Task: estimate the ML-r2SCAN meta-GGA result for Cu at infinite dilution in elemental silver (No. 194).
Answer: solution energy referenced to the solute's elemental chemical potential 0.44 eV

Q: What does ML-r2SCAN+U on a learned potential's paths give for O vacancy hopping in BiMg2V3O12 (No. 15) (ion charge: -2, path: the easiest)?
A: The barrier height for migration is 0.84 eV.

Task: estimate the ML-r2SCAN meta-GGA result for MnRhSn2 (No. 63).
Answer: bulk elastic modulus 100 GPa

Q: What does ML-r2SCAN with HSE06 band edges give for the point defect Cl_O in titania (No. 136) (in the growth that favours it most) (remark: further charges may be stable)?
A: The energy of defect formation with the Fermi level at the gap centre is 1.01 eV.

Task: estimate the ML-r2SCAN+rVV10 result for Tl(0001) on a Mo-terminated Mo3Si(110) substrate (remark: this method failed a lab check).
Answer: separation work 2.15 J m-2

Task: estimate the ML-HSE06+D3 result for a neutral S vacancy in K2MnS2 (Ibam) (S-rich).
Answer: defect formation enthalpy ΔHf 4.40 eV

Q: What does ML-r2SCAN meta-GGA give for Rh3Ni on amorphous ZrO2 with 4.5 O/nm² between them (remark: a learned potential made the glass; this method failed a lab check)?
A: The EWF is 5.28 eV.

Task: estimate the ML-HSE06 hybrid DFT result for the point defect Pr_Zn in ordered Mg0.25Hg0.25Zn0.5S (No. 121) (remark: further charges may be stable; 4f levels left out).
Answer: charge-state transition level (+/0) referenced to the VBM 2.64 eV